A fitted model's guesses for known or invented materials

1. MoFeAl [I41md], (110) surface: ML-DFT-r2SCAN E_surf 2.31 J m⁻²
2. tetragonal ordered Hf0.5Zr0.5Zn3 [I4mm], (110) surface plane: ML-DFT-PBEsol E_surf 1.60 J m⁻²
3. monoclinic Y2VFeRu4 [C2/m], (401) surface plane: ML-DFT-r2SCAN E_surf 2.04 J m⁻²
4. Ni6Co7Al16 [Fm-3m], (100) surface: ML-DFT-r2SCAN E_surf 2.22 J m⁻²
5. orthorhombic CaNi3O6 [Cmmm], (100) surface plane: ML-DFT-r2SCAN E_surf 1.24 J m⁻²
6. monoclinic Ca4AsBr5 [C2/m], (131) surface plane: ML-r²SCAN+rVV10 E_surf 0.35 J m⁻²
7. SrCaO(O2) [P4/nmm], (100) surface: ML-DFT-r2SCAN E_surf 0.65 J m⁻²
8. orthorhombic MgTi2O5 [Cmcm], (110) surface plane: ML-r²SCAN+U+rVV10 E_surf 1.02 J m⁻²
9. rhombohedral Ti2MnFe3 [R-3m], (0001) surface plane: ML-DFT-r2SCAN E_surf 2.67 J m⁻²
10. monoclinic Cs2(SH)(SeH) [Pm], (001) surface plane: ML-r²SCAN+rVV10 E_surf 0.20 J m⁻²
11. orthorhombic BaYO(BO3) [Amm2], (001) surface plane: ML-DFT-r2SCAN E_surf 0.70 J m⁻²
12. tetragonal NdCuOSe [P4/nmm], (103) surface plane: ML-r²SCAN+rVV10 E_surf 0.91 J m⁻²
13. cubic Zr3Ni4Mn [Im-3m], (211) surface plane: ML-DFT-r2SCAN E_surf 1.83 J m⁻²
14. Nb2O [P-31m], (11-21) surface: ML-DFT-PBEsol E_surf 2.08 J m⁻²
15. tetragonal ordered Cd0.2Zn0.8Te [I-4m2], (001) surface plane: ML-DFT-r2SCAN E_surf 0.40 J m⁻²
16. tetragonal CsMgPO4 [I-4], (100) surface plane: ML-DFT-r2SCAN E_surf 0.63 J m⁻²